Task: estimate the ML-r2SCAN result for NbF₅Al₂ (P4/mmm).
Answer: energy of formation -2.88 eV per atom

Q: What does ML-HSE06 give for CaBeAsP (P21/m)?
A: The predicted band gap is 0.17 eV.

Task: estimate the ML-r2SCAN+rVV10 with HSE06 band edges result for 1L-SnSe₂ contacted by Rh (111) (remark: this method failed a lab check).
Answer: electron barrier 0.12 eV

Q: What does ML-r2SCAN+D3 give for melt-quenched amorphous Si₀.₃₂S₀.₆₈ (remark: a learned potential made the glass)?
A: The formation energy is -0.62 eV/atom.

Task: estimate the ML-r2SCAN+D4 result for YbHCl (C2).
Answer: predicted band gap 0.41 eV

Q: What does ML-r2SCAN give for Sr₂Y₄Sc₆Mn₃Pd (Pmmm)?
A: The plasma frequency is 1.69 eV.

Q: What does ML-r2SCAN+rVV10 give for La₅GeSe₄ (I4/m)?
A: The bulk modulus is 71 GPa.

Task: estimate the ML-r2SCAN+rVV10 result for Fr₂PoBr₆ (Fm3̄m).
Answer: hole mass 2.20 m_e